Neural-network predictions for possibly hypothetical materials (not simulated directly)

TaVO5 in Pnma, #62, neutral point defect Vac_V, vanadium-rich environment | ML-r²SCAN | unrelaxed defect formation energy 18 eV
CrRh2Cu in P4/mmm | ML-r²SCAN | AU 1.2
interface of AlGaAs (Al fraction 0.375) with ZnSeTe (Te fraction 0.0625) grown on GaAs(110) | ML-HSE06 + SOC | estimated Eg(second layer) 2.2 eV
AuRhSe2 in R-3m, #166 | ML-r²SCAN | estimated derivative of the band gap with respect to ln V 1.1 eV